A fitted model's guesses for materials that may not exist (not simulated directly)

ML-r2SCAN+rVV10 run on I4/m Ti₅Te₄(110) with a Fm-3m Pt(100) overlayer (remark: this method failed a lab check) finished: work of separation per unit area = 2.7 J/m²
ML-r2SCAN meta-GGA run on Au₇Ga₇Mg₃Zn (Pm-3m, #221) finished: ρ(300 K) = 15 μΩ-cm
ML-r2SCAN meta-GGA run on GaNSr₃ (Pm-3m, #221), (110) face finished: surface energy γ = 0.6 J/m²
ML-r2SCAN+U run on AgAuCuKO₈ (P2₁/c, #14) finished: enthalpy of formation = -0.3 eV/atom
ML-r2SCAN meta-GGA run on V3Rh2Pt (Imma) finished: bulk elastic modulus = 226 GPa
ML-r2SCAN meta-GGA run on film of largely disordered Tc₃Be on a-ZrO₂ (remark: a learned potential made the glass) finished: unrelaxed W_ad = 2.7 J/m²
ML-r2SCAN meta-GGA run on Cu₄MnS₄ (I-42m, #121) finished: unscreened plasma frequency = 2.5 eV
ML-r2SCAN meta-GGA run on film of Au₃Mo on a-HfO₂ (remark: a learned potential made the glass; this method failed a lab check) finished: metal gate effective work function = 4.6 eV